Machine-learning estimates, not calculations

Compound  Symmetry  System  Functional  Remark  Result
monoclinic O2Zr  P2_1/c, #14  complex of a substitutional magnesium impurity at the zirconium site and an oxygen antisite on the zirconium site (Mg_{Zr}–O_{Zr})  surrogate HSE06  shallow levels aren't counted  trap depth Ec − Et (+/2+) 4.29 eV
hexagonal GaN  -  complex of a substitutional phosphorus impurity at the gallium site and a substitutional silicon impurity at the gallium site (P_{Ga}–Si_{Ga})  surrogate HSE06  -  binding energy (positive means attraction) for Fermi energy at mid-gap -0.94 eV
monoclinic HfO2  P21/c  Sn on Hf's site next to interstitial Na  ML-HSE06  -  binding energy (positive means attraction) for neutral pair from neutral constituents 1.19 eV
alpha-Al2O3  R-3c  Be on Al's site next to Ca on Al's site  estimated HSE06  -  binding energy (positive means attraction) for Be_{Al}^{0} + Ca_{Al}^{-} -> (Be_{Al}-Ca_{Al})^{-} 0.65 eV
β-Ga2O3  C2/m  N on O's site next to interstitial N  estimated HSE06  shallow levels aren't counted  trap level Et − Ev (0/+) 2.12 eV
WS2  P63/mmc  Be migration by the interstitial mechanism, bulk 2H, charge +2  ML-predicted HSE06  -  migration barrier 0.6 eV
zinc-blende CdTe  F-43m, #216  interstitial tungsten diffusion, +2 charge state  ML-estimated HSE06  -  migration barrier 1.12 eV
alpha-quartz O2Si  -  complex of an interstitial potassium atom and an interstitial lithium atom (K_{i}–Li_{i})  ML-predicted HSE06  -  binding energy (positive means attraction) for K_{i}^{-} + Li_{i}^{+} -> (K_{i}-Li_{i})^{0} 2.09 eV
h-BN  P63/mmc  vacancy of N next to interstitial Cu  ML-predicted HSE06  shallow levels aren't counted  trap level Et − Ev (2-/-) 5.25 eV
cubic Y2O3  Ia-3  Ga on Y's site next to Si on Y's site  ML-predicted HSE06  shallow levels aren't counted  trap level Et − Ev (2-/-) 5.1 eV
α-quartz GeO2  P3_121, #152  interstitial chromium diffusion, +1 charge state  ML-predicted r2SCAN  -  migration barrier 0.32 eV
zinc-blende AlAs  -  complex of a substitutional niobium impurity at the aluminum site and an interstitial vanadium atom  ML-predicted HSE06  shallow levels aren't counted  acceptor ionization energy (-/0) 1.98 eV
ordered ferroelectric HfO4Zr  Pc, #7  interstitial nitrogen diffusion, +5 charge state  ML-predicted r2SCAN  -  migration barrier 1.19 eV
molybdenite (MoS2)  P6_3/mmc, #194  complex of a substitutional rhenium impurity at the molybdenum site and a substitutional silicon impurity at the molybdenum site (Re_{Mo}–Si_{Mo})  surrogate HSE06  -  binding energy (positive means attraction) for Fermi energy at the valence band edge 0.05 eV
4H-SiC  P63mc  Sc on C's site next to Sc on Si's site  surrogate HSE06  shallow levels aren't counted  trap level Et − Ev (2-/-) 2.6 eV
zinc-blende SZn  F-43m, #216  diffusion of zinc-site beryllium via zinc vacancies, -2 charge state  surrogate r2SCAN  -  migration barrier 1.57 eV
bixbyite In2O3  Ia-3, #206  interstitial tungsten diffusion, +6 charge state  ML-estimated r2SCAN  -  migration barrier 1.78 eV
Cu2O  Pn-3m  N migration by the interstitial mechanism, cuprite, charge +3  ML-estimated r2SCAN  -  migration barrier 0.85 eV
cubic InP  F-43m, #216  complex of an interstitial beryllium atom and an interstitial hydrogen atom (Be_{i}–H_{i})  ML-predicted HSE06  -  binding energy (positive means attraction) for Be_{i}^{2+} + H_{i}^{+} -> (Be_{i}-H_{i})^{3+} -0.54 eV
c-Si  -  complex of a substitutional palladium impurity and a substitutional strontium impurity (Pd_{Si}–Sr_{Si})  ML-predicted HSE06  -  binding energy (positive means attraction) for Pd_{Si}^{0} + Sr_{Si}^{0} -> (Pd_{Si}-Sr_{Si})^{0} 1.8 eV
hexagonal La2O3  P-3m1  Si on La's site next to interstitial vanadium (V, which isn't a vacancy)  ML-HSE06  -  binding energy (positive means attraction) for Si_{La}^{+} + vanadium_{i}^{0} -> (Si_{La}-vanadium_{i})^{+} 1.04 eV
ZnTe  F-43m  Ge on Zn's site next to P on Te's site  estimated HSE06  shallow levels aren't counted  trap level Et − Ev (-/+) 1.21 eV
cubic diamond (C)  -  complex of a substitutional cobalt impurity and an interstitial lithium atom (Co_{C}–Li_{i})  ML-estimated HSE06  -  binding energy (positive means attraction) for Co_{C}^{0} + Li_{i}^{+} -> (Co_{C}-Li_{i})^{+} 1.46 eV
tetragonal rutile O2Sn  -  complex of a substitutional tantalum impurity at the tin site and a substitutional tellurium impurity at the oxygen site (Ta_{Sn}–Te_{O})  ML-predicted HSE06  shallow levels aren't counted  trap level Et − Ev (5+/7+) 0.28 eV